{"compound": "palladium", "space_group": "P4132, no. 213", "system": "Nb at infinite dilution", "method": "ML-DFT-r2SCAN", "solution energy relative to the elemental solute [eV]": -2.54}
{"compound": "Dy3InSe6", "space_group": "Pnnm, no. 58", "method": "ML-DFT-r2SCAN", "shear modulus μ [GPa]": 35.2}